Estimates, from a fitted model

# ML-estimated band gap energy [electron-volts]; ML-estimated room-temperature thermal conductivity [W/(m K)]; ML-estimated Debye θ [kelvin]; ML-estimated volume per atom [Å³]; ML-estimated modulus of elasticity [GPa]
Cs0.7K0.3LaS2 is 3.72, 1.54, 229, 31.6, 55
Ba0.8Sr1.2PdO3 is 1.42, 2.48, 380, 15.94, 140
Cs2Zn(SnSe3)2 is 2.03, 0.57, 147, 32.9, 26
Cs2YCo2O5Cl is 2.25, 1.85, 251, 18.92, 59
Rb2La2Sb2Se9 is 1.53, 0.64, 172, 30.6, 33
Sn0.98Ge0.02S is 1.13, 1.27, 221, 24.4, 48
Li2TiWO6 is 3.46, 3.13, 510, 10.13, 180
In4S7Sn is 1.95, 1.11, 234, 23.1, 53
Rb7NbBiAsP4 is 1.10, 0.63, 154, 34.4, 23
RbRhO2 is 1.78, 5.4, 343, 14.78, 120
Se0.3C0.7 is 2.21, 6.3, 180, 18.61, 15
CaGaRhO4 is 2.37, 3.49, 471, 11.29, 160
KBaAuS3 is 2.09, 0.85, 177, 27.8, 33
PbYbSOBr is 1.96, 1.26, 188, 22.2, 65
Si6OBr is 1.33, 5.3, 374, 20.5, 77
PdS0.5Se1.5 is 0.62, 9.8, 205, 20.7, 53